Surrogate-model predictions for possibly hypothetical materials (not first-principles results):

crystal  functional  unrelaxed work of separation W_sep [J/m^2]
ML phosphorene/IrTe2  ML-r2SCAN+rVV10  0.33
ML ZrS2/Ta2Se  ML-r2SCAN+rVV10  0.43
ML PbI2/Ru(10-11)  ML-r2SCAN+rVV10  1.14
ML phosphorene/Pt(111)  ML-r2SCAN+rVV10  2.96